# Estimates from a network trained on simulations

According to ML-r²SCAN+rVV10, GaBiPo2 (R-3m) (remark: without LO-TO splitting) has a highest zone-center phonon frequency of 127 cm⁻¹.

At the ML-r²SCAN+rVV10 with HSE06 band edges level, R32 Ni3Se2(10-11) on R-3 In6WO12(11-20) (remark: this method failed a lab check) shows an electron barrier of 1.16 eV.

At the ML-r²SCAN with HSE06 band edges level, N at the S position in S2 Si1 (I-42d, No. 122) (remark: further charges may be stable) shows a transition level above valence band (0/-1) of 1.11 eV.

According to ML-DFT (r2SCAN), H2 O12 S1 Se2 Th1 (C2/c, No. 15) has a bulk modulus of 39.2 GPa.

According to ML-DFT (r2SCAN), a Ga2 O6 Si1 Zn1(010) slab (Pbcm, No. 57) has an ionization potential of 7.44 eV.

According to ML-hybrid DFT (HSE06), an interstitial Sb atom in Mo1 S6 W2 (P-6m2, No. 187) (remark: further charges may be stable) has a transition level above valence band (+1/0) of 0.83 eV.

According to ML-DFT (r2SCAN), Be1 Mg3 S4 (I-42m, No. 121) has a bulk modulus of 67 GPa.

According to ML-DFT (r2SCAN), Ca2Cu3Ag (Fmmm) has an estimated band gap of 0.00 eV.

According to ML-DFT (r2SCAN), Sr2LuBiO6 (R-3) has an estimated band gap of 2.55 eV.

According to ML-r²SCAN+rVV10, a ScPd3 (100) (Pm-3m)/HfS2 (0001) (P-3m1) junction (remark: this method failed a lab check) has a work of separation of 1.41 J/m².

According to ML-DFT (r2SCAN), Ba2WO2N2 (P21/c) has a shear modulus of 28.8 GPa.

At the ML-DFT (r2SCAN) level, the Al2O3/crystalline Zr3TiN4 interface, with 4.5 interfacial O atoms per nm² (remark: a learned potential made the glass) shows a unrelaxed work of separation of 4.34 J/m².

At the ML-HSE06 with spin–orbit coupling level, the junction between In0.375Ga0.625As0.0625Sb0.9375 and MgTe0.5S0.5, strained to In0.375Ga0.625As (001) (remark: this method failed a lab check) shows a hole barrier from the first layer into the second of 1.86 eV.

According to ML-r²SCAN+rVV10, the ZrSiTe/GeS monolayer contact has a unrelaxed work of separation of 0.29 J/m².

At the ML-r²SCAN+rVV10 with HSE06 band edges level, Re (0001) on a BeAl2O4 (101) substrate shows an electron barrier of 4.55 eV.

According to ML-r²SCAN+rVV10, S3 Zr8 (C2/m, No. 12) (remark: without LO-TO splitting) has a highest zone-center phonon frequency of 338 cm⁻¹.